Within ML-r2SCAN+rVV10 with HSE06 band edges, interstitial K in K2SiO3 (space group P-1) (in the growth that favours it most) (remark: further charges may be stable) is found to have a formation energy (charge +1, Fermi level at VBM) of -2.12 eV.

Cl on O's site in AgInO2 (space group P63/mmc) (in the growth that favours it most) was studied in ML-r2SCAN with HSE06 band edges (remark: further charges may be stable), where its formation energy (charge +1, Fermi level at VBM) equals 0.72 eV.

An Al-on-Cu antisite in Al2CuAgTe4 (space group I-42m) (at the defect's most favorable μ limit) was studied in ML-r2SCAN+rVV10 with HSE06 band edges (remark: further charges may be stable), where its formation energy (charge +1, Fermi level at VBM) equals 1.11 eV.

The H interstitial in InZn3AgS5 (space group P1) (at the defect's most favorable μ limit) was studied in ML-r2SCAN with HSE06 band edges (remark: further charges may be stable), where its formation energy (charge +1, Fermi level at VBM) equals 0.18 eV.

Ti at the N position in Sr4SbNO (space group I4mm) (at the defect's most favorable μ limit) was studied in ML-r2SCAN+rVV10 with HSE06 band edges (remark: further charges may be stable), where its formation energy (charge +1, Fermi level at VBM) equals 2.57 eV.

The H interstitial in TaTiYO6 (space group P312) (at the defect's most favorable μ limit) was studied in ML-r2SCAN with HSE06 band edges (remark: further charges may be stable), where its formation energy (charge +1, Fermi level at VBM) equals -2.40 eV.

Within ML-r2SCAN with HSE06 band edges, F on O's site in Zn2V2O7 (space group C2/c) (in the growth that favours it most) (remark: further charges may be stable) is found to have a formation energy (charge +1, Fermi level at VBM) of -2.10 eV.

C at the O position in PbO (space group P4/nmm) (at the defect's most favorable μ limit) was studied in ML-r2SCAN+rVV10 with HSE06 band edges (remark: further charges may be stable), where its formation energy (charge +1, Fermi level at VBM) equals 3.69 eV.

Within ML-r2SCAN+rVV10 with HSE06 band edges, Ge at the As position in BaAs2 (space group Pc) (at the defect's most favorable μ limit) (remark: further charges may be stable) is found to have a formation energy (charge +1, Fermi level at VBM) of 0.99 eV.

Interstitial H in BaTb2Te4 (space group Pnma) (in the growth that favours it most) was studied in ML-r2SCAN+rVV10 with HSE06 band edges (remark: further charges may be stable), where its formation energy (charge +1, Fermi level at VBM) equals 1.13 eV.

Sr at the K position in UK2O4 (space group I4/mmm) (at the defect's most favorable μ limit) was studied in ML-r2SCAN with HSE06 band edges (remark: further charges may be stable), where its formation energy (charge +1, Fermi level at VBM) equals -2.53 eV.

A Se-on-W antisite in WSe2 (space group R3m) (at the defect's most favorable μ limit) was studied in ML-r2SCAN+rVV10 with HSE06 band edges (remark: further charges may be stable), where its formation energy (charge +1, Fermi level at VBM) equals 3.17 eV.

Within ML-r2SCAN with HSE06 band edges, the Ag vacancy in AgBa2O2F (space group R-3m) (at the defect's most favorable μ limit) (remark: further charges may be stable) is found to have a formation energy (charge +1, Fermi level at VBM) of 1.42 eV.

Within ML-r2SCAN+rVV10 with HSE06 band edges, Pb on Bi's site in Bi2TeS2 (space group R3m) (in the growth that favours it most) (remark: further charges may be stable) is found to have a formation energy (charge +1, Fermi level at VBM) of 0.68 eV.

P at the Si position in BaSi4O9 (space group P-6c2) (at the defect's most favorable μ limit) was studied in ML-r2SCAN with HSE06 band edges (remark: further charges may be stable), where its formation energy (charge +1, Fermi level at VBM) equals -2.29 eV.

Within ML-r2SCAN with HSE06 band edges, the H interstitial in Ir2GaBiS6 (space group P2_1/m) (at the defect's most favorable μ limit) (remark: further charges may be stable) is found to have a formation energy (charge +1, Fermi level at VBM) of 0.69 eV.

La on Ba's site in Ba(AsF6)F (space group P-1) (in the growth that favours it most) was studied in ML-r2SCAN with HSE06 band edges (remark: further charges may be stable), where its formation energy (charge +1, Fermi level at VBM) equals -2.61 eV.

Within ML-r2SCAN with HSE06 band edges, Mg at the Cu position in CuAgP2S4 (space group I-42m) (at the defect's most favorable μ limit) (remark: further charges may be stable) is found to have a formation energy (charge +1, Fermi level at VBM) of 0.02 eV.

Co on Mo's site in MoSeS (space group R3m) (in the growth that favours it most) was studied in ML-r2SCAN+rVV10 with HSE06 band edges (remark: further charges may be stable), where its formation energy (charge +1, Fermi level at VBM) equals 2.49 eV.

Within ML-r2SCAN+rVV10 with HSE06 band edges, Te on S's site in HfS3 (space group Cmcm) (in the growth that favours it most) (remark: further charges may be stable) is found to have a formation energy (charge +1, Fermi level at VBM) of 0.64 eV.

F at the O position in Zn2CaO3 (space group Immm) (at the defect's most favorable μ limit) was studied in ML-r2SCAN with HSE06 band edges (remark: further charges may be stable), where its formation energy (charge +1, Fermi level at VBM) equals -1.60 eV.

The H interstitial in ZnMgTe2 (space group I-42d) (at the defect's most favorable μ limit) was studied in ML-r2SCAN+rVV10 with HSE06 band edges (remark: further charges may be stable), where its formation energy (charge +1, Fermi level at VBM) equals 0.92 eV.

C on P's site in InAl2P3 (space group Cc) (in the growth that favours it most) was studied in ML-r2SCAN with HSE06 band edges (remark: further charges may be stable), where its formation energy (charge +1, Fermi level at VBM) equals 3.10 eV.

Within ML-r2SCAN with HSE06 band edges, La at the Sr position in ScCuSrSe3 (space group P2_1/m) (at the defect's most favorable μ limit) (remark: further charges may be stable) is found to have a formation energy (charge +1, Fermi level at VBM) of -0.27 eV.

B at the Si position in SnMg2SiP4 (space group I-4) (at the defect's most favorable μ limit) was studied in ML-r2SCAN with HSE06 band edges (remark: further charges may be stable), where its formation energy (charge +1, Fermi level at VBM) equals 2.30 eV.

F at the S position in AlCuGeS4 (space group I-4) (at the defect's most favorable μ limit) was studied in ML-r2SCAN with HSE06 band edges (remark: further charges may be stable), where its formation energy (charge +1, Fermi level at VBM) equals 0.69 eV.

Within ML-r2SCAN+rVV10 with HSE06 band edges, interstitial Ga in Ga2ZnTe4 (space group I-4) (at the defect's most favorable μ limit) (remark: further charges may be stable) is found to have a formation energy (charge +1, Fermi level at VBM) of 0.90 eV.

Within ML-r2SCAN+rVV10 with HSE06 band edges, Ba at the In position in InBiSe3 (space group R3m) (at the defect's most favorable μ limit) (remark: further charges may be stable) is found to have a formation energy (charge +1, Fermi level at VBM) of 2.08 eV.

Cl at the O position in GaIn3O6 (space group R-3) (at the defect's most favorable μ limit) was studied in ML-r2SCAN with HSE06 band edges (remark: further charges may be stable), where its formation energy (charge +1, Fermi level at VBM) equals -1.19 eV.

Within ML-r2SCAN+rVV10 with HSE06 band edges, Tm on Hg's site in La2HgS4 (space group P1) (in the growth that favours it most) (remark: further charges may be stable) is found to have a formation energy (charge +1, Fermi level at VBM) of -0.39 eV.

Within ML-r2SCAN with HSE06 band edges, the H interstitial in andalusite (Al2SiO5) (at the defect's most favorable μ limit) (remark: further charges may be stable) is found to have a formation energy (charge +1, Fermi level at VBM) of -2.17 eV.

Within ML-r2SCAN with HSE06 band edges, interstitial F in HfSrF6 (space group Cmme) (at the defect's most favorable μ limit) (remark: further charges may be stable) is found to have a formation energy (charge +1, Fermi level at VBM) of 0.88 eV.